Output of a DFT surrogate for real and hypothetical materials.

orthorhombic SrLi2Fe4Pt2Br20 (Cmm2) | ML-r²SCAN+rVV10 shifted to the HSE06 gap | photon energy at which the direct absorption coefficient reaches 10 μm⁻¹: 2.50 eV
cubic NaBa2ReO6 (Fm-3m) | ML-r²SCAN shifted to the HSE06 gap | photon energy at which the direct absorption coefficient reaches 10 μm⁻¹: 4.01 eV
orthorhombic KBi2Cl7 (Cmmm) | ML-r²SCAN shifted to the HSE06 gap+SOC | photon energy at which the direct absorption coefficient reaches 10 μm⁻¹: 2.52 eV
cubic Be7ZnSe8 (Fm-3) | ML-r²SCAN+rVV10 shifted to the HSE06 gap | photon energy at which the direct absorption coefficient reaches 10 μm⁻¹: 4.95 eV
tetragonal Bi3AlTe6 (P4_2/mnm) | ML-r²SCAN shifted to the HSE06 gap+SOC | photon energy at which the direct absorption coefficient reaches 10 μm⁻¹: 0.92 eV
monoclinic GaBO3 (C2/m) | ML-r²SCAN+rVV10 shifted to the HSE06 gap | photon energy at which the direct absorption coefficient reaches 10 μm⁻¹: 6.99 eV
trigonal CaCr2Te2 (P-3m1) | ML-r²SCAN+rVV10 shifted to the HSE06 gap | photon energy at which the direct absorption coefficient reaches 10 μm⁻¹: 2.13 eV
rhombohedral Cs3ReO3F3 (R3) | ML-r²SCAN shifted to the HSE06 gap | photon energy at which the direct absorption coefficient reaches 10 μm⁻¹: 5.11 eV
rhombohedral Cs2SiW3O12 (R-3m) | ML-r²SCAN shifted to the HSE06 gap | photon energy at which the direct absorption coefficient reaches 10 μm⁻¹: 4.29 eV
monoclinic LiCa2Co2N3 (C2/c) | ML-r²SCAN shifted to the HSE06 gap | photon energy at which the direct absorption coefficient reaches 10 μm⁻¹: 2.10 eV
C7H11MnN2O4P (P21) | ML-r²SCAN+rVV10 shifted to the HSE06 gap | photon energy at which the direct absorption coefficient reaches 10 μm⁻¹: 4.95 eV
H3TiO4 (P2/m) | ML-r²SCAN+U shifted to the HSE06 gap | photon energy at which the direct absorption coefficient reaches 10 μm⁻¹: 5.22 eV